Calculated results with some random noise added

| crystal | system | method | remark | transition level ε(1+/0) measured from the VBM [eV] |
|---|---|---|---|---|
| GaN | pair made of a H interstitial defect and a F interstitial defect (H<sub>i</sub>–F<sub>i</sub>) | approximate HSE06 hybrid DFT | F_i–H_i can rearrange into a lower defect | 0.02 |